Machine-learning estimates for materials that may not exist:

## Zr3CuZn [Cmcm]
ML-r2SCAN results
shear modulus: 43.5 GPa

## orthorhombic PtSi (011) on top of tetragonal RuS<sub>2</sub> (101)
ML-r²SCAN+rVV10 with HSE06 band edges results
remark: this method failed a lab check
electron barrier height: 0.47 eV

## a-SiO<sub>2</sub>/a-HfO<sub>2</sub> (oxide layer: 50% Ba + 50% Sr, 10.9×10¹⁴ cations/cm²)
ML-r2SCAN results
remark: a learned potential made the glass; this method failed a lab check; the HfO2 is largely crystalline
change in threshold voltage: -1.289 V

## Sc<sub>7</sub>CrV<sub>8</sub>O<sub>32</sub> [C2]
ML-r2SCAN results
E<sub>f</sub>: -3.04 eV atom⁻¹

## Cr<sub>6</sub>H<sub>14</sub>N<sub>8</sub>O<sub>4</sub> [P2<sub>1</sub>]
ML-r²SCAN+rVV10 results
effective mass (holes): 7.6 mₑ

## amorphous Ge<sub>19</sub>As<sub>20</sub>Se<sub>27</sub>S<sub>34</sub>
ML-r²SCAN+rVV10 results
remark: a learned potential made the glass
ρ: 3.53 g/cc

## Zr<sub>7</sub>Zn<sub>22</sub>In<sub>2</sub>S<sub>39</sub> [Pmma], 300 K
ML-r²SCAN+rVV10 results
lattice contribution to thermal conductivity in the isotopically pure limit: 3.3 W/(m K)

## Cs<sub>2</sub>NaSb [R3m], barium substitutional on cesium
ML-r²SCAN+rVV10 with HSE06 band edges results
remark: further charges may be stable
(0/+1) charge transition level above the VBM: 1.12 eV